## Bi2Cd in Fd-3m
ML-r2SCAN+rVV10 results
remark: without LO-TO splitting
maximum zone-center phonon frequency (no LO-TO splitting): 122 cm⁻¹

## MoTaC2 in R-3m
ML-DFT-r2SCAN results
remark: without LO-TO splitting
maximum zone-center phonon frequency (no LO-TO splitting): 685 cm⁻¹

## Ta3SnO6 in P6_3/mcm
ML-DFT-r2SCAN results
remark: without LO-TO splitting
maximum zone-center phonon frequency (no LO-TO splitting): 689 cm⁻¹

## ZrMgSm2O6 in R3
ML-DFT-HSE06 results
remark: without LO-TO splitting
maximum zone-center phonon frequency (no LO-TO splitting): 679 cm⁻¹

## Mo4Gd4O11 in Pbam
ML-DFT-r2SCAN results
remark: without LO-TO splitting
maximum zone-center phonon frequency (no LO-TO splitting): 699 cm⁻¹

## Ca2RbIO6 in Pnnm
ML-DFT-r2SCAN results
remark: without LO-TO splitting
maximum zone-center phonon frequency (no LO-TO splitting): 758 cm⁻¹

## CrMn4F10 in R-3m
ML-r2SCAN+U results
remark: without LO-TO splitting
maximum zone-center phonon frequency (no LO-TO splitting): 482 cm⁻¹

## KMo3Si2O9 in Ama2
ML-r2SCANh results
remark: without LO-TO splitting
maximum zone-center phonon frequency (no LO-TO splitting): 1026 cm⁻¹

## TiZn2ON2 in Cmc2_1
ML-DFT-r2SCAN results
remark: without LO-TO splitting
maximum zone-center phonon frequency (no LO-TO splitting): 799 cm⁻¹

## Hf3SnO8 in P-43m
ML-r2SCAN+U results
remark: without LO-TO splitting
maximum zone-center phonon frequency (no LO-TO splitting): 729 cm⁻¹

## KF (potassium fluoride) in Fm-3m
ML-r2SCAN0 results
remark: without LO-TO splitting
maximum zone-center phonon frequency (no LO-TO splitting): 188 cm⁻¹

## KNa2PbF8 in P2/m
ML-DFT-r2SCAN results
remark: without LO-TO splitting
maximum zone-center phonon frequency (no LO-TO splitting): 543 cm⁻¹

## Rb5Ge2Ir3F30 in P2_1
ML-DFT-r2SCAN results
remark: without LO-TO splitting
maximum zone-center phonon frequency (no LO-TO splitting): 736 cm⁻¹

## C16H17NO5 in P-1
ML-DFT-r2SCAN results
remark: without LO-TO splitting
maximum zone-center phonon frequency (no LO-TO splitting): 3228 cm⁻¹

## Sr2NiSi2O7 in P-421m
ML-r2SCAN0 results
remark: without LO-TO splitting
maximum zone-center phonon frequency (no LO-TO splitting): 1061 cm⁻¹

## PrH4Mn(HCO2)Cl2 in C2/c
ML-r2SCAN+U+rVV10 results
remark: without LO-TO splitting
maximum zone-center phonon frequency (no LO-TO splitting): 3673 cm⁻¹